Formula & Symmetry & Case & Method & Remark & Acceptor ionization energy (−/0) [eV] \\
\hline
cubic Ca$_3$In$_2$O$_{12}$Si$_3$ & #230 & F replacing Si (F$_{\mathrm{Si}}$) & ML-r²SCAN with HSE06 band edges & further charges may be stable & 2.87 \\
monoclinic C$_2$O$_4$Rb$_2$ & #14 & Ca replacing Rb (Ca$_{\mathrm{Rb}}$) & ML-r²SCAN with HSE06 band edges & further charges may be stable & 5.12 \\
BaB2Se4 & Cccm & Br on Se's site & ML-HSE06 & further charges may be stable & 2.61 \\
AlCO4 & Pm & F on O's site & ML-r²SCAN with HSE06 band edges & further charges may be stable & 2.90 \\
cubic PbTe & #225 & Co replacing Pb (Co$_{\mathrm{Pb}}$) & ML-r²SCAN+rVV10 with HSE06 band edges & further charges may be stable & 0.86 \\
mullite-type Mn$_2$O$_5$Y & - & missing Y atom (v$_{\mathrm{Y}}$) & ML-HSE06 & further charges may be stable & 1.06 \\
trigonal CaO$_3$Sr$_2$ & #164 & Cl replacing O (Cl$_{\mathrm{O}}$) & ML-HSE06 & further charges may be stable & 5.15 \\
Nd3ZnBS7 & P63 & B on Zn's site & ML-DD-RSH-CAM & further charges may be stable; 4f levels left out & 2.55 \\
Y2Te3 & R-3m & N on Te's site & ML-HSE06 & further charges may be stable & 0.03 \\
orthorhombic O$_6$WY$_2$ & #19 & Mo replacing W (Mo$_{\mathrm{W}}$) & ML-DD-RSH-CAM & further charges may be stable & 4.43 \\
orthorhombic Mg$_{15}$PbS$_8$Se$_8$ & #42 & vanadium replacing Pb & ML-HSE06 & further charges may be stable & 2.80 \\
rhombohedral Bi$_3$SbTe$_6$ & #166 & P replacing Te (P$_{\mathrm{Te}}$) & ML-r²SCAN+rVV10 with HSE06 band edges & further charges may be stable & 0.00 \\
orthorhombic Se$_2$TeY$_2$ & #62 & Y on the Te site (Y$_{\mathrm{Te}}$) & ML-DD-RSH-CAM & further charges may be stable & 1.16 \\
monoclinic OSb$_2$ & #14 & C replacing Sb (C$_{\mathrm{Sb}}$) & ML-HSE06 & further charges may be stable & 0.04 \\
tetragonal AgAlMg$_2$Se$_4$ & #121 & Be replacing Al (Be$_{\mathrm{Al}}$) & ML-r²SCAN+rVV10 with HSE06 band edges & further charges may be stable & 0.74 \\
Sr2YSbO6 & P21/c & Li on Sr's site & ML-DD-RSH-CAM & further charges may be stable & 2.07 \\
orthorhombic Ba$_6$OS$_{15}$Ti$_5$ & #20 & Ge replacing Ti (Ge$_{\mathrm{Ti}}$) & ML-HSE06 & further charges may be stable & 1.64 \\
cubic SeZn & #216 & Co replacing Zn (Co$_{\mathrm{Zn}}$) & ML-r²SCAN with HSE06 band edges & further charges may be stable & 2.29 \\
orthorhombic AgAlO$_2$ & - & Y replacing Al (Y$_{\mathrm{Al}}$) & ML-r²SCAN with HSE06 band edges & further charges may be stable & 3.00 \\
cubic CdS & #225 & As replacing S (As$_{\mathrm{S}}$) & ML-r²SCAN with HSE06 band edges & further charges may be stable & 0.76 \\
La3ZnAlS7 & P63 & Au on Zn's site & ML-HSE06 & further charges may be stable & 1.43 \\
trigonal O$_2$Si & #154 & B replacing Si (B$_{\mathrm{Si}}$) & ML-r²SCAN with HSE06 band edges & further charges may be stable & 2.77 \\
monoclinic As$_2$Ga$_3$Sb & #9 & Ga on the Sb site (Ga$_{\mathrm{Sb}}$) & ML-r²SCAN with HSE06 band edges & further charges may be stable & 0.16 \\
triclinic Ag$_2$AsO$_6$V & #2 & Au replacing vanadium (Au$_{\mathrm{V}}$) & ML-r²SCAN with HSE06 band edges & further charges may be stable & 1.30 \\
rhombohedral AlAs$_2$B & #160 & missing As atom (v$_{\mathrm{As}}$) & ML-HSE06 & further charges may be stable & 0.92 \\
tetragonal F$_7$K$_3$Zn$_2$ & #139 & O replacing F (O$_{\mathrm{F}}$) & ML-HSE06 & further charges may be stable & 3.02 \\
orthorhombic AgAlSeTe & #24 & Ta replacing Te (Ta$_{\mathrm{Te}}$) & ML-r²SCAN+rVV10 with HSE06 band edges & further charges may be stable & 1.22 \\
monoclinic As$_2$O$_6$Ra & #15 & N replacing O (N$_{\mathrm{O}}$) & ML-HSE06 & further charges may be stable & 2.15 \\
ordered Ge$_{0.5}$Si$_{0.5}$S$_{2}$ & I-4, No. 82 & Ce substitutional on Ge & ML-HSE06 & further charges may be stable & 2.39 \\
ZrMo8O26 & P-1 & Bi on Mo's site & ML-r²SCAN with HSE06 band edges & further charges may be stable & 1.60 \\
cubic AlSe & #205 & N replacing Se (N$_{\mathrm{Se}}$) & ML-DD-RSH-CAM & further charges may be stable & 0.67 \\
orthorhombic NiO$_3$Sn & #60 & N replacing O (N$_{\mathrm{O}}$) & ML-HSE06 & further charges may be stable & 1.99 \\